Properties predicted by machine learning for real and hypothetical materials

| formula | symmetry | case | method | remark | result |
|---|---|---|---|---|---|
| Al$_{19}$O$_{24}$ | #148 | - | ML-r2SCAN+rVV10 | - | estimated band-gap energy 0.00 eV |
| amorphous Bi27Sb5Si35Te33 | - | - | ML-r2SCAN with HSE06's shift | a learned potential made the glass; this method failed a lab check | estimated Tauc optical gap 0.71 eV |
| La2Y2Sc2O9 | R3m | - | ML-r2SCAN0 | - | high-frequency dielectric constant ε$_{∞}$ 3.72 |
| SrBeS2 | P63mc | - | ML-HSE | - | estimated band-gap energy 3.07 eV |
| β-Al$_{0.5}$In$_{0.25}$Ga$_{1.25}$O$_{3}$/β-Al$_{0.5}$Ga$_{1.5}$O$_{3}$ heterostructure, ($\bar{2}$01) orientation, at the in-plane lattice constant of β-Al$_{1.25}$In$_{0.25}$Sc$_{0.5}$O$_{3}$ | - | - | an ML model of a dielectric-dependent hybrid with spin–orbit coupling | this method failed a lab check | valence band offset ΔE$_{v}$ (positive if lower in β-Al$_{0.5}$Ga$_{1.5}$O$_{3}$) 0.20 eV |
| ZnPdF$_{6}$ | #148 | $\mathrm{O_{F}}$ | ML-r2SCAN with HSE06 band edges | further charges may be stable | (1+/0) charge transition level above the VBM 0.88 eV |
| LiZn$_{2}$ScS$_{4}$ | #160 | neutral $\mathrm{V_{S}}$, S-rich | ML-r2SCAN+rVV10 | - | E$_{form}$ 3.58 eV |
| trigonal Sb1 Sc6 Si1 Te4 | #164 | - | ML-HSE | - | estimated band-gap energy 0.00 eV |
| tetragonal I6 Pd1 Tl4 | #128 | (111) face | ML-r2SCAN+rVV10 | - | surface energy per unit area 0.26 J/m2 |
| a-Zn$_{0.6}$Ga$_{0.36}$Si$_{0.04}$O$_{1.22}$ | - | - | ML-r2SCAN+rVV10 | a learned potential made the glass | per-atom formation energy -1.81 eV atom⁻¹ |
| Ir | #225 | Zr in dilute solid solution | ML-r²SCAN | - | enthalpy of solution from the pure element -2.32 eV |
| Ba$_{2}$CuZn$_{4}$Ga$_{3}$ | #115 | - | ML-r2SCAN, quasi-harmonic to first order | - | mean linear thermal expansion coefficient at 300 K from r2SCAN 19.0 ppm/K |
| Mn$_{5}$PdS$_{8}$ | #12 | - | ML-r²SCAN | - | plasma frequency 1.87 eV |
| BaSrAl$_{4}$Te$_{6}$O$_{2}$ | #7 | at 300 K | ML-r²SCAN | - | monoisotopic lattice thermal conductivity 0.72 W/m·K |
| BaPd$_{6}$P$_{2}$ | #123 | - | ML-r²SCAN | - | estimated band-gap energy 0.00 eV |
| LaReO$_{4}$(CO$_{3}$) | #4 | - | ML-r²SCAN | without LO-TO splitting | ω$_{max}$(Γ) 1563 cm^-1 |
| Ag$_{2}$CeGeTe$_{4}$ | #121 | neutral $\mathrm{V_{Te}}$, Te-rich | ML-r2SCAN+rVV10 | - | E$_{form}$ 1.41 eV |
| Ca$_{2}$Ti$_{9}$Nb$_{6}$B$_{12}$C$_{10}$ | #166 | (10$\bar{1}$4) surface plane | ML-r²SCAN | - | E$_{vac}$ − E$_{F}$ 3.73 eV |
| CaTi$_{2}$O$_{5}$ | #65 | (101) surface plane | ML-r²SCAN | - | surface energy per unit area 0.90 J/m2 |
| NaYO$_{2}$ | #166 | - | ML-DD-r2SCANH with spin-orbit coupling | - | estimated band-gap energy 7.53 eV |
| a-As$_{15}$Se$_{67}$Te$_{18}$ | - | - | ML-r2SCAN with HSE06's shift | a learned potential made the glass; this method failed a lab check | estimated Tauc optical gap 1.09 eV |
| AgGa$_{5}$Te$_{8}$ | #111 | - | ML-r2SCAN+rVV10 | - | bulk modulus B$_{0}$ 35.3 GPa |
| UFeIr2 | P21/m | (120) surface | ML-r²SCAN | - | E$_{vac}$ − E$_{F}$ 3.98 eV |
| Ca$_{3}$GeSe$_{4}$ | #123 | - | ML-r2SCAN and r2SCAN+rVV10 | - | static dielectric constant ε$_{0}$ 85 |